Estimates, from a fitted model

# ML-estimated band-gap energy [electron volts]; ML-estimated formation enthalpy [eV/atom]; ML-estimated total thermal conductivity [W/(m K)]; ML-estimated Debye temperature [K]; ML-estimated atomic volume [Å³]
LaMg<sub>2</sub>Br<sub>7</sub>Ga is 3.90 -1.78 0.66 169 30
Zn<sub>0.75</sub>Cd<sub>0.25</sub>Te is 2.00 -0.56 3.4 204 29
Cs<sub>3</sub>Ag<sub>19</sub>Te<sub>2</sub>S<sub>9</sub> is 0.90 -0.34 0.19 152 23
Cs<sub>3</sub>AlO<sub>3</sub> (No. 165) is 4.18 -2.23 0.75 195 23
Ga<sub>1.83</sub>Cu<sub>0.17</sub>S<sub>2.65</sub> is 2.56 -0.93 2.8 305 21
Li<sub>2</sub>ZnSn<sub>2.92</sub>Si<sub>0.08</sub>S<sub>8</sub> is 2.18 -0.81 1.4 283 21
ZnGd<sub>2</sub>Se<sub>4</sub> is 2.00 -1.73 1.6 219 26
YSb<sub>0.2</sub>Bi<sub>1.8</sub>ClS<sub>4</sub> is 1.41 -1.10 0.66 224 24
Cd2.91In0.09As2 is 0.37 -0.12 1.4 184 25
MgGa<sub>2</sub>Te<sub>4</sub> (No. 62) is 1.59 -0.62 1.8 194 31
Li<sub>2</sub>HfGa<sub>2</sub>Se<sub>6</sub> is 2.07 -1.15 1.2 220 23
Fe<sub>3</sub>AlS<sub>6</sub> (No. 36) is 0.66 -0.73 4.0 357 18.2
Cs<sub>4</sub>Ga<sub>2</sub>Te<sub>0.1</sub>Se<sub>4.9</sub> is 2.72 -1.24 0.52 136 36
ErSeBr is 3.06 -2.13 2.5 172 30
Ca<sub>2.7</sub>Ba<sub>0.3</sub>P<sub>4</sub> is 1.35 -1.11 1.9 383 24
Mn<sub>0.8</sub>Ni<sub>0.2</sub>HO<sub>2</sub> is 1.74 -1.58 2.9 531 8.4
AsSnS is 0.99 -0.34 1.6 231 24
Ba<sub>3</sub>In<sub>2</sub>As<sub>4</sub> (No. 15) is 0.90 -0.97 1.1 205 31
Lu<sub>0.7</sub>Er<sub>0.3</sub>VO<sub>4</sub> is 3.65 -3.14 6.3 409 13.0
AlN<sub>0.9</sub>Nb<sub>0.1</sub> (No. 186) is 3.32 -1.49 16 814 11.0
HgS0.8Se0.2 is 0.89 -0.23 0.70 153 25
RbErP<sub>4</sub>O<sub>12</sub> (No. 4) is 7.43 -2.78 1.8 395 14.0
Zn<sub>0.55</sub>S<sub>0.09</sub>Ga<sub>0.91</sub>P<sub>0.45</sub> is 1.39 -0.34 2.4 320 19.4
Ce<sub>3</sub>VBi<sub>4</sub>P<sub>6</sub>O<sub>28</sub> is 2.68 -2.63 1.9 387 13.3
Na<sub>3</sub>Ga<sub>6</sub>ClO<sub>10</sub> is 4.43 -2.20 3.5 396 14.2
Li<sub>0.85</sub>Na<sub>0.15</sub>Ba<sub>2</sub>RhO<sub>4</sub> is 1.60 -2.24 1.6 318 15.3
Na<sub>0.95</sub>K<sub>0.05</sub>NbWO<sub>6</sub> is 3.40 -2.48 2.0 390 12.8
Rb<sub>2</sub>LiTlBr<sub>6</sub> (No. 225) is 2.35 -1.42 0.35 124 34
Ge<sub>2.98</sub>Ti<sub>0.02</sub>Bi<sub>3</sub>O<sub>10.5</sub> (No. 12) is 3.39 -1.61 1.9 302 14.7
LiSnAs<sub>3</sub>S<sub>6</sub> is 1.92 -0.42 0.9 226 23
Sr<sub>2</sub>LaNbO<sub>6</sub> (No. 148) is 4.00 -3.34 1.8 398 14.9
BaZn(MoO<sub>4</sub>)<sub>2</sub> is 3.87 -2.31 2.0 299 15.5